## Ca2NbN3 (Cmc21)
ML-r2SCAN results
remark: without LO-TO splitting
top zone-centre optical mode: 834 cm-1

## AlAs(111)B grown on K₂PtS₂(011), fit 2
ML-r²SCAN+rVV10 results
remark: this method failed a lab check
interface separation energy: 0.7 J/m²

## Cd4In3Bi3TeO18 (Cc)
ML-r2SCAN results
incompressibility: 129 GPa

## SiC (No. 186), N interstitial (Nᵢ)
an ML model of the study of a defect (r²SCAN, against HSE06's band edges) results
remark: further charges may be stable
defect formation energy at mid-gap under the most favorable growth conditions: 6.3 eV

## K₆Pa₃Nb₃Bi₆O₂₈ (No. 111), K vacancy defect (VK), in the growth that favours it most
ML-r²SCAN with HSE06 band edges results
remark: further charges may be stable
formation energy ΔE_f with the Fermi level at the center of the bandgap: 0.1 eV

## Ar(100) grown on HfSe₃(001)
ML-r²SCAN+rVV10 results
remark: this method failed a lab check
interface separation energy: 0.1 J/m²

## amorphous Si-B-P-La-O (cation ratio Si:B:P:La = 46:27:17:10)
ML-r2SCAN results
remark: a learned potential made the glass
dielectric constant κ (static): 5.3

## Ag₂HgGeS₄ (No. 31), Ag interstitial migration, ion charge: 1, path: the easiest
ML-r²SCAN on a learned potential's paths results
migration barrier: 0.2 eV

## NaSn₄(PO₄)₃ (No. 161)
ML-r2SCAN results
incompressibility: 19 GPa

## CeCd (No. 221), neutral Cd vacancy defect (VCd), Cd-rich
ML-r2SCAN results
ΔE_f: 1.5 eV

## Sb₈Te₉S₃ (No. 2), H interstitial (Hᵢ)
an ML model of the study of a defect (r²SCAN+rVV10, against HSE06's band edges) results
remark: further charges may be stable
defect formation energy at mid-gap under the most favorable growth conditions: 1.2 eV

## amorphous Ti-Si-Ba-O (cation ratio Ti:Si:Ba = 46:45:9)
ML-r²SCAN+rVV10 results
remark: a learned potential made the glass
E: 74 GPa